Calculated results with some random noise added

| Formula | Space group | Case | Method | Remark | Result |
|---|---|---|---|---|---|
| wurtzite GaN | - | nearest-neighbour configuration of an extra F atom between lattice sites and Ge at a site normally held by Ga | approximate HSE06 | F_i can rearrange into a lower defect | binding energy (positive if they attract) (Fermi level at mid-gap) 0.07 eV |
| orthorhombic Si2N2O | - | nearest-neighbor pair of a H atom at an interstitial site and a vacant N site | approximate HSE06 | v_N–H_i(0) can rearrange into a lower defect; v_N–H_i can rearrange into a lower defect | 0/-2 thermodynamic level below the CBM 1.39 eV |
| zinc-blende InP | - | Zn at a site normally held by In adjacent to the Be_In substitutional defect | approximate HSE06 | the host may rearrange around Be_In–Zn_In(0) | binding energy (positive if they attract) (Fermi level at the valence band's top) 0.46 eV |
| SiC | - | diffusing Ge interstitials [+2], 4H | approximate r2SCAN | - | diffusion barrier (within the (0 0 1) plane) 1.86 eV |
| cubic ZnS | - | nearest-neighbour configuration of a single Na atom replacing Zn and a vacancy on the Zn sublattice | approximate HSE06 | Na_Zn–v_Zn can rearrange into a lower defect | energy gain upon Na_Zn(-1) + v_Zn(-2) → Na_Zn–v_Zn(-3) -0.66 eV |
| YF3 | - | Al in interstitial configuration in charge state +1, orthorhombic | approximate HSE06 | - | energy barrier for diffusion (excluding formation) (along [0 1 0]) 0.57 eV |
| zinc-blende BN | - | Be occupying one B site paired with H at an interstitial site at nearest-neighbour distance | approximate HSE06 | - | energy lowering upon pairing, Be_B(-1) + H_i(+1) → Be_B–H_i(0) 1.96 eV |
| α-quartz SiO2 | - | nearest-neighbor pair of Zr on the Si site and a C atom occupying an O site | approximate HSE06 | C_O–Zr_Si(-2) has rearranged away from the named sites | defect-pair binding energy for C_O(-2) + Zr_Si(0) → C_O–Zr_Si(-2) 1.08 eV |
| m-HfO2 | - | Sc substituting for Hf adjacent to one Al atom in place of a host Hf atom | approximate HSE06 | - | binding energy at E_F = mid-gap -0.16 eV |
| WS2 | P63/mmc | mobile interstitial Co in charge state 0, bulk 2H, unpaired electrons: 1 | approximate HSE06 | - | migration barrier (within the (0 0 1) plane) 0.96 eV |
| monoclinic ZrO2 | - | Al on Zr's site next to Cl on O's site | approximate HSE06 | the host may rearrange around Al_Zr–Cl_O(+4) | +4/0 ionization level above the VBM 0.46 eV |
| monoclinic Ga2O3 | - | nearest-neighbour configuration of the Zr-on-Ga substitution and the O vacancy | approximate HSE06 | Zr_Ga–v_O(+3) has rearranged away from the named sites | binding energy for E_F pinned at mid-gap -0.44 eV |
| diamond-cubic Ge | Fd-3m | nearest-neighbor pair of a fluorine interstitial and silicon at a germanium site | approximate HSE06 | - | ε(+1/-1) measured down from the conduction band edge -0.08 eV |
| GeO2 | - | Cl_O + V_O complex [+3], rutile | approximate r2SCAN | The guest and the vacancy have formal charges of one sign, so they may repel, and be kept together only by the definition | energy barrier for diffusion (excluding formation) (in all three dimensions) 1.41 eV |
| rhombohedral YOF | - | interstitially diffusing Ru, q = +1, unpaired electrons: 1 | approximate r2SCAN | The lowest form's or the saddle's largest moves, in the smaller cell and then in HSE06, add up to over 0.8 Å, so HSE06's value is less sure | migration barrier (within the (0 0 1) plane) 3.61 eV |
| α-Al2O3 | - | 1NN complex of C at a site normally held by O with one F atom in place of a host O atom | approximate HSE06 | - | ε(+3/+2) − E_V 2.25 eV |
| TiSi2 | Fddd | Al_Ti + V_Ti complex, C54 | approximate r2SCAN | - | migration enthalpy (within the (0 0 1) plane) 4.04 eV |
| wurtzite ZnO | P63mc | nearest-neighbour pair of one N atom in place of a host O atom and the Na_Zn substitutional defect | approximate HSE06 | N_O–Na_Zn(+4) may not be converged; the host may rearrange around N_O(+3); a level of Na_Zn may be missing | binding energy when E_F lies at the valence band's top 3 eV |
| GaSb | F-43m | Be migration by the vacancy mechanism, zinc-blende, on Ga's site, paired with a vacancy of Ga, charge -4 | approximate HSE06 | The guest and the vacancy have formal charges of one sign, so they may repel, and be kept together only by the definition | migration enthalpy (in all three dimensions) 1.97 eV |
| cubic In2O3 | - | W_In substitution paired with Zr replacing an In atom | approximate HSE06 | - | complex binding energy for total charge +3 -0.27 eV |
| MgO | Fm-3m | F on O's site next to N on O's site | approximate HSE06 | - | transition level below conduction band (+1/0) 4.34 eV |
| wurtzite AlN | P63mc | nitrogen atom at an interstitial site | approximate HSE06 | - | +3/+2 ionization level above the VBM -0.14 eV |
| Y2O3 | Ia-3 | Fe migration by the vacancy mechanism, bixbyite, on Y's site, paired with a vacancy of Y, charge -3, unpaired electrons: 5 | approximate r2SCAN | - | diffusion barrier (in all three dimensions) 2.12 eV |
| C | Fd-3m | substitutional Be on the C sublattice paired with S in place of one C atom | approximate HSE06 | - | neutral complex dissociation energy 9.29 eV |